Machine-learning estimates, not calculations

According to ML-HSE06, a complex of a Nb atom occupying a Ga lattice site and a native Ga interstitial in wurtzite GaN (space group P6$_3$mc, hexagonal) has an E$_b$ (energy released on pairing) for Fermi energy at the conduction band edge of 1.57 eV.
According to ML-HSE06, O on Hf's site next to Y on Hf's site in monoclinic HfO2 (space group P21/c) has an E$_b$ (energy released on pairing) for O$_{Hf}^{×}$ + Y$_{Hf}$′ ⇌ (O$_{Hf}$-Y$_{Hf}$)′ of 0.58 eV.
According to estimated HSE06, a complex of a Be atom occupying an In lattice site and a Mg atom occupying an In lattice site in bixbyite In$_2$O$_3$ has an E$_b$ (energy released on pairing) for Be$_{In}^{•}$ + Mg$_{In}$′ ⇌ (Be$_{In}$-Mg$_{In}$)$^{×}$ of 0.84 eV.
At the ML-predicted HSE06 level, Al on Si's site next to Sn on C's site in 4H-SiC (space group P63mc) shows an E$_b$ (energy released on pairing) for Al$_{Si}$′ + Sn$_{C}^{×}$ ⇌ (Al$_{Si}$-Sn$_{C}$)′ of -0.12 eV.
At the surrogate HSE06 level, a complex of a P atom occupying a Ge lattice site and a Ti atom occupying a Ge lattice site in hexagonal GeO$_2$ shows an E$_b$ (energy released on pairing) for Fermi level at the host's own trapped hole's level of 0.05 eV.
At the ML-HSE06 level, In on Si's site next to interstitial Cl in HfSiO4 (space group I41/amd) shows an E$_b$ (energy released on pairing) for In$_{Si}$′ + Cl$_{i}^{×}$ ⇌ (In$_{Si}$-Cl$_{i}$)′ of 0.58 eV.
According to surrogate HSE06, a complex of a Ga atom occupying an Al lattice site and a Sn atom occupying an Al lattice site in 2H-AlN has an E$_b$ (energy released on pairing) for Fermi energy at mid-gap of 0 eV.
At the surrogate HSE06 level, a complex of a S atom occupying an O lattice site and a Sc atom occupying a Zr lattice site in ordered Hf$_{0.5}$Zr$_{0.5}$O$_2$ (space group Pc, monoclinic) (long-range-ordered alloy) shows an E$_b$ (energy released on pairing) for S$_{O}^{••••••}$ + Sc$_{Zr}^{•}$ ⇌ (S$_{O}$-Sc$_{Zr}$)$^{•••••••}$ of 1.94 eV.
According to estimated HSE06, a complex of an Al atom occupying a Si lattice site and a Ga atom occupying an O lattice site in Si$_2$N$_2$O (space group Cmc2$_1$, orthorhombic) has an E$_b$ (energy released on pairing) for Al$_{Si}^{•}$ + Ga$_{O}^{•••}$ ⇌ (Al$_{Si}$-Ga$_{O}$)$^{••••}$ of 3.18 eV.
At the ML-predicted HSE06 level, C on F's site next to Y on Ca's site in CaF2 (space group Fm-3m) shows an E$_b$ (energy released on pairing) for neutral pair from neutral constituents of 4.9 eV.
According to ML-HSE06, C on O's site next to a vacancy of Ga in β-Ga2O3 (space group C2/m) has an E$_b$ (energy released on pairing) for C$_{O}^{••••}$ + V$_{Ga}^{•}$ ⇌ (C$_{O}$-V$_{Ga}$)$^{•••••}$ of 6.91 eV.
At the ML-predicted HSE06 level, a complex of a Li atom occupying a Zn lattice site and a Sn atom occupying a Zn lattice site in InGaZnO$_4$ (space group P2/m, monoclinic) (long-range-ordered alloy) shows an E$_b$ (energy released on pairing) for Li$_{Zn}$′ + Sn$_{Zn}^{••}$ ⇌ (Li$_{Zn}$-Sn$_{Zn}$)$^{•}$ of 0.85 eV.
According to ML-estimated HSE06, a complex of a C atom occupying an O lattice site and a Si atom occupying a Ti lattice site in tetragonal SrTiO$_3$ has an E$_b$ (energy released on pairing) for C$_{O}^{••••}$ + Si$_{Ti}^{×}$ ⇌ (C$_{O}$-Si$_{Ti}$)$^{••••}$ of 0.93 eV.
At the estimated HSE06 level, a complex of a Na atom occupying a B lattice site and a F interstitial in hexagonal BN shows an E$_b$ (energy released on pairing) for Na$_{B}$′ + F$_{i}$′ ⇌ (Na$_{B}$-F$_{i}$)′′ of 0.88 eV.
According to estimated HSE06, a complex of a Mg atom occupying a Zr lattice site and an Y atom occupying a Zr lattice site in monoclinic ZrO$_2$ has an E$_b$ (energy released on pairing) for neutral pair from neutral constituents of 0.94 eV.
According to surrogate HSE06, a complex of a Ba atom occupying an Al lattice site and a Na atom occupying an Al lattice site in corundum (Al$_2$O$_3$) has an E$_b$ (energy released on pairing) for Ba$_{Al}$′ + Na$_{Al}$′′ ⇌ (Ba$_{Al}$-Na$_{Al}$)′′′ of -0.36 eV.
According to ML-predicted HSE06, Zn on Mo's site next to interstitial Cr in 2H-MoS2 (space group P63/mmc) has an E$_b$ (energy released on pairing) for Zn$_{Mo}$′′′ + Cr$_{i}^{•}$ ⇌ (Zn$_{Mo}$-Cr$_{i}$)′′ of 2.23 eV.
At the surrogate HSE06 level, B on Si's site next to interstitial Cr in α-quartz SiO2 (space group P3221) shows an E$_b$ (energy released on pairing) for neutral pair from neutral constituents of 4.81 eV.
At the ML-predicted HSE06 level, a complex of an Al atom occupying a Sn lattice site and a C atom occupying an O lattice site in rutile SnO$_2$ shows an E$_b$ (energy released on pairing) for Al$_{Sn}$′ + C$_{O}^{••••}$ ⇌ (Al$_{Sn}$-C$_{O}$)$^{•••}$ of 2.7 eV.
According to surrogate HSE06, Hf on In's site next to Mg on In's site in zinc-blende InP (space group F-43m) has an E$_b$ (energy released on pairing) for Fermi energy at mid-gap of 0.29 eV.
At the ML-predicted HSE06 level, a complex of a C atom occupying a Zn lattice site and a H interstitial in B4 ZnO shows an E$_b$ (energy released on pairing) for neutral pair from neutral constituents of 1.8 eV.
According to ML-predicted HSE06, a complex of a P atom occupying a Ge lattice site and a N interstitial in zinc blende Si$_{0.5}$Ge$_{0.5}$ (long-range-ordered alloy) has an E$_b$ (energy released on pairing) for P$_{Ge}^{•}$ + N$_{i}$′ ⇌ (P$_{Ge}$-N$_{i}$)$^{×}$ of 0.89 eV.
At the ML-predicted HSE06 level, C on O's site next to Te on O's site in MgO (space group Fm-3m) shows an E$_b$ (energy released on pairing) for C$_{O}^{••••}$ + Te$_{O}^{×}$ ⇌ (C$_{O}$-Te$_{O}$)$^{••••}$ of 2.01 eV.
At the estimated HSE06 level, a complex of a Co interstitial and a F interstitial in diamond (C) shows an E$_b$ (energy released on pairing) for Co$_{i}^{×}$ + F$_{i}$′ ⇌ (Co$_{i}$-F$_{i}$)′ of 0.73 eV.
According to ML-HSE06, a complex of a P atom occupying an Y lattice site and a Fe interstitial in cubic Y$_2$O$_3$ has an E$_b$ (energy released on pairing) for P$_{Y}^{••}$ + Fe$_{i}^{•}$ ⇌ (P$_{Y}$-Fe$_{i}$)$^{•••}$ of 0.2 eV.
At the surrogate HSE06 level, a complex of a C atom occupying an O lattice site and a Mg atom occupying a Cu lattice site in Cu$_2$O (space group Pn-3m, cubic) shows an E$_b$ (energy released on pairing) for Fermi energy at the conduction band edge of 0.78 eV.
According to ML-HSE06, Sc on Be's site next to a vacancy of Be in wurtzite BeO (space group P63mc) has an E$_b$ (energy released on pairing) for Sc$_{Be}^{•}$ + V$_{Be}^{×}$ ⇌ (Sc$_{Be}$-V$_{Be}$)$^{•}$ of 0.95 eV.
According to ML-estimated HSE06, a complex of a Li atom occupying a Ga lattice site and a Mg atom occupying a Ga lattice site in cubic GaAs has an E$_b$ (energy released on pairing) for Fermi energy at the conduction band edge of -0.61 eV.
At the ML-estimated HSE06 level, Pt on Si's site next to Ta on Si's site in diamond cubic Si (space group Fd-3m) shows an E$_b$ (energy released on pairing) for Pt$_{Si}$′ + Ta$_{Si}^{•}$ ⇌ (Pt$_{Si}$-Ta$_{Si}$)$^{×}$ of 0.95 eV.
According to surrogate HSE06, a complex of a C atom occupying a La lattice site and a Si atom occupying a La lattice site in hexagonal La$_2$O$_3$ has an E$_b$ (energy released on pairing) for C$_{La}^{••}$ + Si$_{La}^{•}$ ⇌ (C$_{La}$-Si$_{La}$)$^{•••}$ of 0.75 eV.
At the ML-HSE06 level, Te on O's site next to interstitial N in ceria (CeO2) (space group Fm-3m) shows an E$_b$ (energy released on pairing) for Fermi energy at mid-gap of 0.7 eV.